Rough figures, taken from calculations and perturbed at random

β-Ga2O3 (space group C2/m), Ti on Ga's site next to a vacancy of O by approximate hybrid DFT (HSE06) => binding energy (positive if they attract) (Fermi level at the conduction band's bottom) 0.19 eV
cubic Y2O3, Al-vacancy pair (AlY–VO) by approximate hybrid DFT (HSE06) => binding energy (positive if they attract) (Al_Y(0) + v_O(+2) → Al_Y–v_O(+2)) 1.18 eV
alpha-Al2O3, Mg-N pair (MgAl–NO) by approximate hybrid DFT (HSE06) => binding energy (positive if they attract) (Mg_Al(-1) + N_O(+1) → Mg_Al–N_O(0)) 0.66 eV
YOF (space group R-3m), migration of the H interstitial, rhombohedral, +1 charge state by approximate hybrid DFT (HSE06) => migration barrier (within the (0 0 1) plane) 0.69 eV
GaP (space group F-43m), migration of the Ag interstitial, zinc-blende, +1 charge state by approximate DFT (r2SCAN) => migration barrier (in all three dimensions) 0.15 eV
cubic BN, vacancy-H pair (V_B–H_i) by approximate hybrid DFT (HSE06) => transition level above valence band (-1/-2) 2.85 eV
HfO2 (space group Pca21), Al on Hf's site next to Ti on Hf's site by approximate hybrid DFT (HSE06) => binding energy (positive if they attract) (Al_Hf(0) + Ti_Hf(0) → Al_Hf–Ti_Hf(0)) 0.54 eV
rutile (TiO2), vacancy-H pair (V_Ti–H_i) by approximate hybrid DFT (HSE06) (remark: sensitive to the host's soft mode) => binding energy (positive if they attract) (v_Ti(-4) + H_i(+1) → v_Ti–H_i(-3)) 0.96 eV